| Formula | Symmetry | Case | Functional | Remark | Result |
|---|---|---|---|---|---|
| monoclinic Ag8Cd3ZnGe4Te8Se8 | C2, No. 5 | - | ML-r2SCAN+rVV10 | - | bulk elastic modulus 47.6 GPa |
| Ga0.59La0.41O0.77N0.49 glass | - | - | ML-r2SCAN | a learned potential made the glass | predicted band gap including tail states 2.55 eV |
| film of W5Si3 (100) on LaFeO3 (100) | - | - | ML-r2SCAN+rVV10 with HSE06 band edges | this method failed a lab check | Schottky barrier height for electrons 1.08 eV |
| tetragonal Au2PAl | P4mm, No. 99 | - | ML-r2SCAN | - | bulk elastic modulus 108 GPa |
| monoclinic Sn2GeO4 | P2/c, No. 13 | Sn and Ge on each other's sites, charge: 0 | ML-r2SCAN | - | formation energy of a close antisite pair 1.38 eV |
| hexagonal Bi3(TeO6)(BO3) | P63, No. 173 | substitutional Pb on the Bi site, under the most favorable growth conditions for the defect | ML-r2SCAN with HSE06 band edges | further charges may be stable | defect formation energy with EF halfway between the VBM and CBM 0.14 eV |
| Ca in hcp Co at 650 K | - | - | ML-r2SCAN | - | GB segregation free energy -1.36 eV |
| orthorhombic Sr2PaP3 | Fddd, No. 70 | - | ML-r2SCAN+rVV10 | - | conduction-band effective mass 0.70 mₑ |